| formula | space group | system | method | remark | result |
|---|---|---|---|---|---|
| Ag3Mg | Pmmn | (001) surface | ML-r2SCAN | - | work function 4.2 eV |
| NaFeP2O6F2 | P-1, #2 | calculated at 300 K | ML-r2SCAN+U | - | isotopically pure lattice thermal conductivity 1.9 W/(m K) |
| AuRu–a-HfSiO4 interface | - | - | ML-r2SCAN | a learned potential made the glass; this method failed a lab check | effective work function 4.9 eV |
| LaMg5Ga2 | Amm2, #38 | - | ML-HSE06 | - | predicted band gap 0.0 eV |
| amorphous Hf78Sr13Mo9 oxide | - | - | ML-r2SCAN with HSE06's shift | a learned potential made the glass; this method failed a lab check | predicted Tauc gap 4.2 eV |
| V2BiO4F | C2/c, #15 | - | ML-HSE06 | - | electronic permittivity 5.1 |
| C12H17ClFNO | P21, #4 | - | ML-r2SCAN | - | bulk modulus 11 GPa |
| SrAg2O2 | I41/amd | - | ML-r2SCAN | - | mean electron effective mass 0.6 m_e |